# Estimates from a network trained on simulations for materials that may not exist (not first-principles results)

With ML-r²SCAN, we obtain for amorphous Al64Nb21Cu9Si6 oxide (remark: a learned potential made the glass) a static relative permittivity ε_r of 11.4.

Calculations on amorphous Mo49W26Si25 oxide with ML-r²SCAN (remark: a learned potential made the glass) yield a static relative permittivity ε_r of 8.8.

With ML-r²SCAN, we obtain for amorphous W79Ge21 oxide (remark: a learned potential made the glass) a static relative permittivity ε_r of 9.8.

With ML-r²SCAN, we obtain for a-(ZnO)₀.₈₈₃(Ga₂O₃)₀.₀₇₃(In₂O₃)₀.₀₄₅ (remark: a learned potential made the glass) a static relative permittivity ε_r of 12.5.